{"formula": "GeSn (Sn fraction 0.03125)/Si₀.₁₅₆₂₅Ge₀.₇₁₈₇₅Sn₀.₁₂₅ interface, coherently strained to (001)-oriented Ge", "xc": "ML-HSE06 + SOC", "remark": "this method failed a lab check", "hole barrier from the first layer into the second [eV]": -0.04}